Neural-network predictions (not first-principles results):

With an ML model of the study of adsorption in HSE06+D4 (starting from r2SCAN's structures), we obtain for the (110) surface of Fe-Ru-Sn compound FeRu14Sn (P4/mmm) an energy change on oxygen adsorption using the HSE06 hybrid functional with Grimme's D4 dispersion of -0.57 eV. With ML-RPBE, we obtain for the (100) surface of antiperovskite InNi3N a CO adsorption energy using the revised PBE functional of Hammer, Hansen and Nørskov of -1.26 eV. Calculations on P-Ti3AlC(100) with a tetragonal TiAl(001) overlayer with ML-r2SCAN+rVV10 (remark: this method failed a lab check) yield a work of separation of 4.30 J m⁻². Calculations on lithium magnesium zinc arsenide (Li5MgZnAs3) (P6_3mc) (temperature: 300) with ML-r2SCAN yield a direction-averaged phonon thermal conductivity of the isotopically pure crystal at 300 K from the Boltzmann transport equation with r2SCAN of 2.00 W/mK. Calculations on ordered BeZn0.5Cd0.5S2 (C2) with ML-HSE06 yield an estimated E_gap of 3.88 eV. With ML-PBEsol, we obtain for titanium tin nitride (Ti2Sn2N) (R-3m) a shear modulus G of 54 GPa. Calculations on RuAl(110) on a SnO2(101) substrate with ML-r2SCAN+rVV10 with HSE06 band edges yield an n-type Schottky barrier height of -0.13 eV. Calculations on a film of LaZn4 on Si(001), with segregated Te with ML-r2SCAN with HSE06 band edges (remark: this method failed a lab check) yield an n-type Schottky barrier height of 0.30 eV.